Within ML-PBEsol, La3CSe2 (#15) is found to have an electrical resistivity at 300 K of 47 micro-ohm cm.
Ba12Sb2MoIr2Rh2 (#12) was studied in ML-r2SCAN, where its electrical resistivity at 300 K equals 134 micro-ohm cm.
Within ML-PBEsol, chromium(III) telluride (#148) is found to have an electrical resistivity at 300 K of 90 micro-ohm cm.
DyPdZnO2 (I-4m2) was studied in ML-r2SCAN, where its electrical resistivity at 300 K equals 20 micro-ohm cm.
Within ML-r2SCAN, YScC (#11) is found to have an electrical resistivity at 300 K of 41 micro-ohm cm.
Within ML-PBEsol, YCa3Si4 (#25) is found to have an electrical resistivity at 300 K of 38 micro-ohm cm.
Within ML-r2SCAN, AlHf4N3 (#194) is found to have an electrical resistivity at 300 K of 45 micro-ohm cm.
V2AgAl (Pmma) was studied in ML-r2SCAN, where its electrical resistivity at 300 K equals 33 micro-ohm cm.
MgBi (#194) was studied in ML-PBEsol, where its electrical resistivity at 300 K equals 26 micro-ohm cm.
Within ML-r2SCAN, Ca3RhZn8 (#160) is found to have an electrical resistivity at 300 K of 41 micro-ohm cm.
Y2AgAl (#123) was studied in ML-PBEsol + spin-orbit coupling, where its electrical resistivity at 300 K equals 42 micro-ohm cm.
Within ML-PBEsol, Mg8Ir2Au (#12) is found to have an electrical resistivity at 300 K of 17 micro-ohm cm.
Within ML-r2SCAN, Nd2Zn17 (#166) is found to have an electrical resistivity at 300 K of 18 micro-ohm cm.
Ti3Nb4WC8 (Imm2) was studied in ML-r2SCAN, where its electrical resistivity at 300 K equals 30 micro-ohm cm.
Within ML-r2SCAN, YZr8C6N7 (#15) is found to have an electrical resistivity at 300 K of 36 micro-ohm cm.
Within ML-PBEsol + spin-orbit coupling, LiRh2Ge2 (#139) is found to have an electrical resistivity at 300 K of 17 micro-ohm cm.
La4Ce2Nb3C18 (#111) was studied in ML-PBEsol, where its electrical resistivity at 300 K equals 55 micro-ohm cm.
Within ML-r2SCAN, Ti2NbSi (#63) is found to have an electrical resistivity at 300 K of 41 micro-ohm cm.
Zr15Sc12Ir5N4 (P63/mcm) was studied in ML-r2SCAN, where its electrical resistivity at 300 K equals 209 micro-ohm cm.
Within ML-r2SCAN, Pd7Al12 (#156) is found to have an electrical resistivity at 300 K of 11 micro-ohm cm.
CoPd2H2 (#166) was studied in ML-r2SCAN, where its electrical resistivity at 300 K equals 9 micro-ohm cm.
Zr3Sc9Co4Sb2 (#71) was studied in ML-r2SCAN, where its electrical resistivity at 300 K equals 153 micro-ohm cm.
Within ML-r2SCAN, Sr5Pt2Ga5 (#12) is found to have an electrical resistivity at 300 K of 63 micro-ohm cm.
Within ML-PBEsol, LaRuPN (#129) is found to have an electrical resistivity at 300 K of 30 micro-ohm cm.
Within ML-PBEsol + spin-orbit coupling, Th2Mn (#140) is found to have an electrical resistivity at 300 K of 78 micro-ohm cm.
SrAu2Sb2 (#11) was studied in ML-PBEsol, where its electrical resistivity at 300 K equals 40 micro-ohm cm.
Rh3Se2 (#139) was studied in ML-r2SCAN, where its electrical resistivity at 300 K equals 24 micro-ohm cm.
Ac5Al3Cu2Si5 (#187) was studied in ML-r2SCAN, where its electrical resistivity at 300 K equals 63 micro-ohm cm.
Within ML-r2SCAN, Lu2Mn2InRe2Ge (#35) is found to have an electrical resistivity at 300 K of 110 micro-ohm cm.
Within ML-PBEsol + spin-orbit coupling, In3AsTe2 (Immm) is found to have an electrical resistivity at 300 K of 20 micro-ohm cm.
BaPt2As2 (#129) was studied in ML-PBEsol + spin-orbit coupling, where its electrical resistivity at 300 K equals 53 micro-ohm cm.
Within ML-r2SCAN, Fe2Au5As3 (#4) is found to have an electrical resistivity at 300 K of 90 micro-ohm cm.